Properties predicted by machine learning:

| compound | theory | remark | reversible work per unit area to separate the interface into two free surfaces [J/m^2] |
|---|---|---|---|
| Be(0001) on MoB(112) (α-MoB structure) | ML-r2SCAN+rVV10 | this method failed a lab check | 3.51 |
| B-terminated aluminium diboride-type ScB$_{2}$ (11$\bar{2}$1) with an In (101) overlayer | ML-r2SCAN+rVV10 | this method failed a lab check | 1.95 |
| B-terminated CuAl2-type Ta$_{2}$B (001) with a TiN (001) overlayer | ML-r2SCAN+rVV10 | this method failed a lab check | 2.67 |
| Sb(0001) on VN(001) (rock salt structure) | ML-r2SCAN+rVV10 | this method failed a lab check | 0.64 |
| Ru(0001) on Pd2Si(0001) (Fe2P structure) | ML-r2SCAN+rVV10 | this method failed a lab check | 3.68 |
| Al-terminated 211 MAX-type V$_{2}$AlC (0001) with a TiAl (101) overlayer | ML-r2SCAN+rVV10 | this method failed a lab check | 3.23 |
| orthorhombic perovskite-type YAlO$_{3}$ (010) with a CuZn (110) overlayer | ML-r2SCAN+rVV10 | this method failed a lab check | 1.86 |
| Sr(001) on ZnGa2O4(001) (spinel structure) | ML-r2SCAN+rVV10 | this method failed a lab check | 1.82 |